Approximate values: calculated results with some random noise added.

If approximate HSE06 is used for a pair made of selenium at the arsenic position and sulfur at the arsenic position in GaAs (gallium arsenide) (remark: the host may rearrange around S_As–Se_As(0)), the resulting metastable (1+/0) defect level above the top of the valence band is about 1.12 eV.
Approximate r²SCAN puts the metastable (0/1-) defect level above the top of the valence band for a pair made of yttrium at the calcium position and sodium at the calcium position in CaF<sub>2</sub> (calcium fluoride) (Fm-3m) at about 8.2 eV.
If approximate HSE06 is used for a pair made of nitrogen at the oxygen position and carbon at the oxygen position in monoclinic HfO<sub>2</sub> (P2<sub>1</sub>/c) (remark: the host may rearrange around C_O–N_O(+5); a level of C_O–N_O may be missing), the resulting metastable (5+/4+) defect level above the top of the valence band is 3.26 eV.
Entry for a gallium–arsenic divacancy in GaAs (gallium arsenide): approximate r²SCAN metastable (0/1-) defect level above the top of the valence band = about 0.87 eV.
If you need the metastable (2-/3-) defect level above the top of the valence band for zinc at the yttrium position in cubic Y<sub>2</sub>O<sub>3</sub> (remark: some electrons of Zn_Y(-3) may be the host's own), approximate PBE0 gives 5.3 eV.
Question: For a pair made of a native oxygen interstitial and a native oxygen interstitial in polar orthorhombic HfO<sub>2</sub> (Pca2<sub>1</sub>), what is the metastable (2-/3-) defect level above the top of the valence band in approximate HSE06? Answer: about 2.5 eV.
Approximate HSE06 puts the metastable (4-/5-) defect level above the top of the valence band for a pair made of silicon at the hafnium position and fluorine at the oxygen position in ordered Hf<sub>0.5</sub>Zr<sub>0.5</sub>O<sub>2</sub> (Pc, ordered alloy phase) (remark: some electrons of F_O–Si_Hf(-5) may be the host's own; F_O–Si_Hf(-5) may not be converged) at 5.0 eV.
The metastable (1+/0) defect level above the top of the valence band obtained with approximate HSE06 for a pair made of nitrogen at the oxygen position and lithium at the zinc position in ZnO (zinc oxide) is about 1.03 eV.
